At the ML-HSE06 level, BaHfTe3 [Pnma] shows a refractive index of 3.28.
According to ML-r2SCAN0, of the electrons alone, at long wavelengths, Zr6BaO13 [P-1] has a refractive index of 1.96.
According to ML-r2SCAN+U and HSE06, Cs4LuCo3O8 [R3m] has a refractive index of 1.91.
At the ML-HSE06 level, RuPoBr6 [R-3] shows a refractive index of 2.43.
At the ML-r2SCAN and r2SCAN+rVV10 level, CsAlBr4 [P4/nmm] shows a refractive index of 1.68.
At the ML-r2SCAN+U and HSE06 level, CaCo3As4O14 [P2_1/c] shows a refractive index of 1.81.
At the ML-r2SCAN level, caesium pentafluorotellurate(IV) (CsTeF5) [Pbcm] shows a refractive index of 1.485.
According to ML-HSE06, sodium metaborate (NaBO2) [P6_3/m] has a refractive index of 1.488.